crystal, space group, functional, remark, highest zone-center phonon frequency [cm-1]
C4H20MnBr2O10S2, "P-1, triclinic", ML-r2SCAN+U+rVV10, without LO-TO splitting, 3602